# Properties predicted by machine learning (not first-principles results)

Calculations on BeO(11$\bar{2}$0) [P6$_3$mc]/Ga$_2$Te$_5$(121) [I4/m] with ML-r2SCAN+rVV10 with HSE06 band edges yield a VBM of BeO relative to Ga$_2$Te$_5$ of -3.3 eV.
Calculations on the Ge$_{0.90625}$Si$_{0.09375}$/Zn$_{0.6875}$Hg$_{0.3125}$Se heterojunction on InP(110) with ML-HSE06 + SOC (remark: this method failed a lab check) yield a VBM of Si$_{0.09375}$Ge$_{0.90625}$ relative to Hg$_{0.3125}$Zn$_{0.6875}$Se of 1.2 eV.